Surrogate-model predictions for known or invented materials (not first-principles results)

## Fe4ZnGa [C2/m]
ML-r2SCAN results
predicted band gap: 0.00 eV

## CuYI2Br2 [P-1]
ML-r2SCAN+rVV10 results
energy of formation: -1.32 eV/atom

## cubic CuGe2 [#225], (211) surface plane
ML-r2SCAN results
work function: 4.57 eV

## Fe3Al2Ge3O12 [Ia-3d]
ML-HSE06, on the structure from r2SCAN+U results
electronic permittivity: 3.57